Machine-learning estimates, not calculations

Compound	Symmetry	Case	Theory	Remark	(+2/+1) level measured from the valence band maximum [eV]
3C-SiC	F-43m	Ga on C's site next to S on C's site	ML-estimated HSE06	shallow levels aren't counted	0.44